compound, functional, remark, estimated Tauc gap [eV]
amorphous Pb57Ba27Te16 oxide, ML-r²SCAN with HSE06's shift, a learned potential made the glass; this method failed a lab check, 2.72
a-Al0.37Si0.32Sc0.31O1.66, ML-r²SCAN with HSE06's shift, a learned potential made the glass; this method failed a lab check, 6.00
a-W0.58Zr0.19Sc0.15Ti0.08O2.505, ML-r²SCAN with HSE06's shift, a learned potential made the glass; this method failed a lab check, 4.19
a-Hf0.88La0.08Al0.04O1.94, ML-r²SCAN with HSE06's shift, a learned potential made the glass; this method failed a lab check, 5.52
a-Ge54S38Te8, ML-r²SCAN with HSE06's shift, a learned potential made the glass; this method failed a lab check, 0.62
a-Si0.8Na0.2O1.7, ML-r²SCAN with HSE06's shift, a learned potential made the glass; this method failed a lab check, 6.63
amorphous Mg76B24 oxynitride with 50% N, ML-r²SCAN with HSE06's shift, a learned potential made the glass; this method failed a lab check, 3.48
amorphous La50Si43Fe7 oxide, ML-r²SCAN with HSE06's shift, a learned potential made the glass; this method failed a lab check, 5.39
a-Ga17S6Te77, ML-r²SCAN with HSE06's shift, a learned potential made the glass; this method failed a lab check, 0.62
a-As13S15Se7Si65, ML-r²SCAN with HSE06's shift, a learned potential made the glass; this method failed a lab check, 1.47
a-Ta0.52Pb0.27Ti0.21O1.99, ML-r²SCAN with HSE06's shift, a learned potential made the glass; this method failed a lab check, 4.07
a-Ga23Ge22Hf12Se43, ML-r²SCAN with HSE06's shift, a learned potential made the glass; this method failed a lab check, 1.27
amorphous Si49Co40Hf11 oxide, ML-r²SCAN with HSE06's shift, a learned potential made the glass; this method failed a lab check, 4.39
a-Ba0.73Si0.27O1.27, ML-r²SCAN with HSE06's shift, a learned potential made the glass; this method failed a lab check, 4.61
a-Y0.56Ti0.22Zr0.13Nb0.09O1.765, ML-r²SCAN with HSE06's shift, a learned potential made the glass; this method failed a lab check, 4.49
amorphous Ta57Ti30Zr13 oxide, ML-r²SCAN with HSE06's shift, a learned potential made the glass; this method failed a lab check, 4.36
a-Ge46Sb19Te35, ML-r²SCAN with HSE06's shift, a learned potential made the glass; this method failed a lab check, 0.32
a-Al0.5Ta0.32Ti0.18O1.91, ML-r²SCAN with HSE06's shift, a learned potential made the glass; this method failed a lab check, 4.41
a-Bi0.79Ta0.11Ca0.1O1.56, ML-r²SCAN with HSE06's shift, a learned potential made the glass; this method failed a lab check, 3.21
amorphous Hf57Sr31B12 oxide, ML-r²SCAN with HSE06's shift, a learned potential made the glass; this method failed a lab check, 5.58
amorphous Si65Al35 oxynitride with 23% N, ML-r²SCAN with HSE06's shift, a learned potential made the glass; this method failed a lab check, 5.72
a-Y0.56Al0.22Si0.22OxNy (N/(N+O) = 0.15), ML-r²SCAN with HSE06's shift, a learned potential made the glass; this method failed a lab check, 4.66
amorphous Bi87La8B5 oxynitride with 13% N, ML-r²SCAN with HSE06's shift, a learned potential made the glass; this method failed a lab check, 2.69
amorphous Te72La28 oxide, ML-r²SCAN with HSE06's shift, a learned potential made the glass; this method failed a lab check, 3.76
a-Hf0.54Ti0.28Ta0.09Si0.09O2.045, ML-r²SCAN with HSE06's shift, a learned potential made the glass; this method failed a lab check, 4.35
a-Ge24Se29Te47, ML-r²SCAN with HSE06's shift, a learned potential made the glass; this method failed a lab check, 0.88
amorphous La62Al20Mo10Si8 oxide, ML-r²SCAN with HSE06's shift, a learned potential made the glass; this method failed a lab check, 4.29
HfMgAlOx glass (Hf:Mg:Al = 74:13:13), ML-r²SCAN with HSE06's shift, a learned potential made the glass; this method failed a lab check, 5.59
a-Si0.36Al0.3Zr0.27La0.07O1.815, ML-r²SCAN with HSE06's shift, a learned potential made the glass; this method failed a lab check, 5.74
a-Si0.83Y0.09Mg0.08O1.875, ML-r²SCAN with HSE06's shift, a learned potential made the glass; this method failed a lab check, 6.73
amorphous La75Ba22Hf3 oxide, ML-r²SCAN with HSE06's shift, a learned potential made the glass; this method failed a lab check, 4.62
a-Si0.33Al0.26Na0.22Zr0.19O1.54, ML-r²SCAN with HSE06's shift, a learned potential made the glass; this method failed a lab check, 5.80